Estimates, from a fitted model

Each compound, then its ML-estimated band gap [eV]
MgEr2S4, 3.25
YbRe2H5O8, 2.85
AsSBr, 2.40
CoPH5CO7, 4.01
LiGa0.95Al0.05Se2 [I-42d], 3.29
GaCoO3, 2.10
Rb2As4Os2S11, 1.38
Na3Sn3P2Br3O11, 3.97